A fitted model's guesses for possibly hypothetical materials (not calculations).

Ga12 Nd1 Rh4 (Im3̄); ML-r2SCAN meta-GGA; R(633 nm): 52.4 %
Cd1 Nb1 S3 (Imma); ML-r2SCAN meta-GGA; R(633 nm): 27.9 %
Ca1 Ir2 Si5 (Immm); ML-r2SCAN meta-GGA; R(633 nm): 51.7 %
Al2 Cu10 La1 Si2 (I4/mmm); ML-r2SCAN meta-GGA; R(633 nm): 60.1 %